{"formula": "Ho₆Ti₂₀FeC₂₇", "sg": "#225", "xc": "ML-DFT-r2SCAN", "compression modulus [GPa]": 219}
{"formula": "Ti₃Al(10-10)/monoclinic Al₂O₃(100) interface", "xc": "ML-r²SCAN+rVV10 with HSE06 band edges", "remark": "this method failed a lab check", "electron barrier height [eV]": 1.68}